Task: estimate the ML-r2SCAN shifted to the HSE06 gap result for Bi2Si3O9 [P6_3/m, no. 176].
Answer: E_onset (direct absorption, α = 1/μm) 5.6 eV

Q: What does ML-r2SCAN shifted to the HSE06 gap give for Cs2SrBe2F8 [R-3m, no. 166]?
A: The E_onset (direct absorption, α = 1/μm) is 9.5 eV.

Q: What does ML-r2SCAN shifted to the HSE06 gap give for MgZn2As2 [P-3m1, no. 164]?
A: The E_onset (direct absorption, α = 1/μm) is 1.9 eV.

Task: estimate the ML-r2SCAN+rVV10 shifted to the HSE06 gap result for Cr3Cd2Se3Cl7 [P2_1/c, no. 14].
Answer: E_onset (direct absorption, α = 1/μm) 2.4 eV

Q: What does ML-r2SCAN+rVV10 shifted to the HSE06 gap give for K2ReBr4H2 [I4/mmm, no. 139]?
A: The E_onset (direct absorption, α = 1/μm) is 3.3 eV.

Task: estimate the ML-r2SCAN+rVV10 shifted to the HSE06 gap result for YbOF [P4/nmm, no. 129].
Answer: E_onset (direct absorption, α = 1/μm) 5.1 eV

Task: estimate the ML-r2SCAN+rVV10 shifted to the HSE06 gap result for C22H22Cl2S2 [P-1, no. 2].
Answer: E_onset (direct absorption, α = 1/μm) 3.8 eV

Task: estimate the ML-r2SCAN+rVV10 shifted to the HSE06 gap result for Sr9Bi2Te6 [P-1].
Answer: E_onset (direct absorption, α = 1/μm) 1.7 eV

Task: estimate the ML-r2SCAN shifted to the HSE06 gap result for NaMgLaH6 [P3, no. 143].
Answer: E_onset (direct absorption, α = 1/μm) 4.5 eV

Task: estimate the ML-r2SCAN shifted to the HSE06 gap + SOC result for Bi2SnSe4 [Cmcm, no. 63].
Answer: E_onset (direct absorption, α = 1/μm) 0.5 eV

Q: What does ML-r2SCAN+rVV10 shifted to the HSE06 gap give for Rb4Na2BiSb [Amm2, no. 38]?
A: The E_onset (direct absorption, α = 1/μm) is 0.9 eV.

Task: estimate the ML-r2SCAN+rVV10 shifted to the HSE06 gap result for FrYS4 [P4/nbm, no. 125].
Answer: E_onset (direct absorption, α = 1/μm) 3.1 eV

Task: estimate the ML-r2SCAN+rVV10 shifted to the HSE06 gap result for C3Br2Cl4 [P3m1, no. 156].
Answer: E_onset (direct absorption, α = 1/μm) 5.1 eV

Q: What does ML-r2SCAN shifted to the HSE06 gap give for KSb4F13 [R-3]?
A: The E_onset (direct absorption, α = 1/μm) is 6.2 eV.

Q: What does ML-r2SCAN shifted to the HSE06 gap give for Ga4O2SeS [Pm]?
A: The E_onset (direct absorption, α = 1/μm) is 2.5 eV.

Task: estimate the ML-r2SCAN+U shifted to the HSE06 gap result for CuLuAlO4 [P21].
Answer: E_onset (direct absorption, α = 1/μm) 3.5 eV